{"formula": "Y₁₃ZnCu₄Ir₃", "sg": "Imma", "xc": "ML-r²SCAN", "cohesion energy [eV per atom]": 4.80}
{"formula": "TaPtTe3", "sg": "C2/m", "xc": "ML-r²SCAN", "cohesion energy [eV per atom]": 4.54}
{"formula": "Cs₂Sb₂NO₂F", "sg": "Amm2", "xc": "ML-r2SCAN+rVV10", "cohesion energy [eV per atom]": 3.78}
{"formula": "ThAg2In", "sg": "Fm-3m", "xc": "ML-r²SCAN", "cohesion energy [eV per atom]": 3.82}